Approximate values from a learned model for real and hypothetical materials

CuInF5 (No. 15) / ML-r2SCAN meta-GGA / highest long-wavelength LO phonon frequency ωLO: 634 cm-1
MnAl2V2MoO12 (No. 2) / ML-r²SCAN+U / highest long-wavelength LO phonon frequency ωLO: 1007 cm-1
CdBe2Te3 (No. 136) / ML-r²SCAN+rVV10 / highest long-wavelength LO phonon frequency ωLO: 491 cm-1
CaAgGdS3 (No. 11) / ML-r2SCAN meta-GGA / highest long-wavelength LO phonon frequency ωLO: 311 cm-1
Ca5ZnN4 (No. 59) / ML-r2SCAN meta-GGA / highest long-wavelength LO phonon frequency ωLO: 620 cm-1
BaCdF4 (No. 36) / ML-r2SCAN meta-GGA / highest long-wavelength LO phonon frequency ωLO: 455 cm-1
LiSiB (No. 216) / ML-r2SCAN meta-GGA / highest long-wavelength LO phonon frequency ωLO: 710 cm-1
HfTaNiO6 (No. 141) / ML-r²SCAN+U+rVV10 / highest long-wavelength LO phonon frequency ωLO: 853 cm-1
GeF4 (No. 217) / ML-r²SCAN+rVV10 / highest long-wavelength LO phonon frequency ωLO: 814 cm-1
BaNi(SO4)2 (No. 12) / ML-r²SCAN+U / highest long-wavelength LO phonon frequency ωLO: 1275 cm-1
YNbO4 (No. 15) / ML-r2SCAN meta-GGA / highest long-wavelength LO phonon frequency ωLO: 835 cm-1
Cr2ZrO8 (Pmn21) / ML-r2SCAN meta-GGA / highest long-wavelength LO phonon frequency ωLO: 1093 cm-1
Sr3Po2O (No. 164) / ML-r²SCAN+rVV10 / highest long-wavelength LO phonon frequency ωLO: 354 cm-1
K2Sn2S3 (No. 15) / ML-r²SCAN+rVV10 / highest long-wavelength LO phonon frequency ωLO: 333 cm-1
BaHfCu2S2F2 (No. 99) / ML-r2SCAN meta-GGA / highest long-wavelength LO phonon frequency ωLO: 430 cm-1
BaSeO4 (No. 88) / ML-r2SCAN meta-GGA / highest long-wavelength LO phonon frequency ωLO: 903 cm-1